Calculated results with some random noise added

{"formula": "monoclinic HfO2", "case": "complex of the O vacancy and a vacant O site", "xc": "approximate HSE06", "transition level for -2/-3 relative to the VBM [eV]": 5.08}
{"formula": "β-Ga2O3", "sg": "C2/m", "case": "F_O substitutional defect directly beside F occupying one O site", "xc": "approximate HSE06", "remark": "at or just beyond a band edge in HSE06", "transition level above valence band (+2/0) [eV]": 4.31}
{"formula": "alpha-quartz SiO2", "sg": "P3221", "case": "B_Si-K_i complex", "xc": "approximate HSE06", "binding energy (positive if they attract) (between neutral defects) [eV]": 6.75}
{"formula": "wurtzite GaN", "sg": "P63mc", "case": "Cd on Ga's site next to Zn on Ga's site", "xc": "approximate HSE06", "binding energy (positive if they attract) (Cd_Ga(-1) + Zn_Ga(-1) → Cd_Ga–Zn_Ga(-2)) [eV]": -0.61}